Q: What does ML-HSE06 give for Au5Sc3La2Sr5S15 [Cc, #9]?
A: The estimated band gap Eg is 2.58 eV.

Q: What does ML-r2SCAN+rVV10 give for Tl2ZnSnSe4 [I-42m]?
A: The enthalpy of formation is -0.57 eV per atom.

Q: What does ML-r2SCAN+rVV10 with HSE06 band edges give for Pnma Ni3B(010) on P-3m1 Ba5Ta4O15(0001) (remark: this method failed a lab check)?
A: The n-type SBH is 0.47 eV.

Q: What does ML-r2SCAN, quasi-harmonic to first order give for NiCrMgAs2 [P4/nmm, #129]?
A: The r2SCAN-calculated average linear thermal expansivity at T = 300 K is 16.5 ppm/°C.

Task: estimate the ML-r2SCAN+rVV10 result for chromium(100)/monolayer molybdenum diselenide.
Answer: Wad (unrelaxed) 2.11 J/m²

Task: estimate the ML-PBEsol result for Sc6Zr2SiB [P6_3mc, #186].
Answer: G 42.8 GPa

Q: What does ML-HSE06 give for CsZn5Ge2Sb [P42/mnm]?
A: The enthalpy of formation is -0.09 eV per atom.

Task: estimate the ML-r2SCAN+rVV10 result for Hg2Mg2ZnTe5 [C2].
Answer: bulk modulus B0 42.6 GPa

Q: What does ML-r2SCAN+rVV10 with HSE06 band edges give for the half-Heusler lithium zinc phosphide (110)/tetragonal HgCdTe2(100) [zincblende (110)] heterojunction?
A: The valence band offset Ev(film) − Ev(substrate) is 0.22 eV.

Task: estimate the ML-r²SCAN result for PtPd2Mg3Sr3 [P-62m, #189].
Answer: bulk modulus B0 49.2 GPa

Task: estimate the ML-r2SCAN+rVV10 result for Cd6La4Sr30O5 [Pmmn, #59].
Answer: enthalpy of formation -0.73 eV per atom

Task: estimate the ML-r2SCAN with HSE06's shift result for amorphous Hf-Ti-O (cation ratio Hf:Ti = 66:34) (remark: a learned potential made the glass; this method failed a lab check).
Answer: estimated Eg (Tauc) 4.27 eV

Task: estimate the ML-r²SCAN result for Ir5Mg3Sc8Ba2 [I4/mmm, #139].
Answer: bulk modulus B0 38.1 GPa

Q: What does an ML model of a learned potential give for amorphous Al60Si35Sc5 oxide?
A: The density (d) is 2.67 g cm⁻³.

Task: estimate the ML-r2SCAN+rVV10 with HSE06 band edges result for the vacancy-ordered double perovskite cesium zirconium chloride (111)/cubic strontium telluride (100) heterojunction.
Answer: valence band offset Ev(film) − Ev(substrate) -3.80 eV

Task: estimate the ML-r2SCAN+rVV10 result for Tl2SrTe2O6 [C2/m, #12].
Answer: estimated band gap Eg 2.15 eV